Machine-learning estimates, not calculations

{"formula": "scheelite-type SrZnF4(101)/trigonal CaMg2N2(10-11) interface", "xc": "ML-predicted r2SCAN+rVV10", "ideal work of separation [J m⁻²]": 1.59}
{"formula": "tetragonal TeO2(101)/orthorhombic MgB4(101) interface", "xc": "ML-predicted r2SCAN+rVV10", "ideal work of separation [J m⁻²]": 2.09}
{"formula": "tetragonal FePt(001)/hexagonal HfB2(11-20) interface", "xc": "ML-predicted r2SCAN+rVV10", "ideal work of separation [J m⁻²]": 4.59}
{"formula": "orthorhombic YGe(010)/hexagonal TiB2(10-11) interface", "xc": "ML-predicted r2SCAN+rVV10", "ideal work of separation [J m⁻²]": 2.69}
{"formula": "I4/mmm Na2HgO2(001) on R-3m KBiS2(11-20)", "xc": "ML-predicted r2SCAN+rVV10", "ideal work of separation [J m⁻²]": 0.33}
{"formula": "L10 NbIr(110)/TaN(10-10) [P-6m2] interface", "xc": "ML-predicted r2SCAN+rVV10", "ideal work of separation [J m⁻²]": 3.5}
{"formula": "bcc Cr(110)/cubic Dy2O3(110) interface", "xc": "ML-predicted r2SCAN+rVV10", "remark": "this method failed a lab check: work of separation", "ideal work of separation [J m⁻²]": 2.03}
{"formula": "Pb(001)/SrO-terminated cubic perovskite-type SrTiO3(001) interface", "xc": "ML-predicted r2SCAN+rVV10", "remark": "this method failed a lab check: a work of adhesion's change between two substrates", "ideal work of separation [J m⁻²]": 0.4}
{"formula": "hexagonal Sr(0001)/hcp Os(10-10) interface", "xc": "ML-predicted r2SCAN+rVV10", "ideal work of separation [J m⁻²]": 2.79}
{"formula": "hexagonal Zr5Ge3(10-10)/orthorhombic CoAsS(100) interface", "xc": "ML-predicted r2SCAN+rVV10", "remark": "this method failed a lab check: work of separation", "ideal work of separation [J m⁻²]": 3.03}
{"formula": "I4/mmm Pt2Si(100) on Fddd TiSi2(111)", "xc": "ML-predicted r2SCAN+rVV10", "ideal work of separation [J m⁻²]": 2.9}
{"formula": "trigonal Sc2C(10-10)/CsCl-type HoHg(111) interface", "xc": "ML-predicted r2SCAN+rVV10", "ideal work of separation [J m⁻²]": 2.27}